ML-DD-RSH-CAM predicts that a Ga-on-C antisite in ScGa₃C₃ (P6₃/mmc, hexagonal) (remark: further charges may be stable) has an E(0/1+) - E_VBM of 0.41 eV.
ML-HSE06 predicts that a Te vacancy defect in RbKCuVTe₄ (P2/c, monoclinic) (remark: further charges may be stable) has an E(0/1+) - E_VBM of 0.70 eV.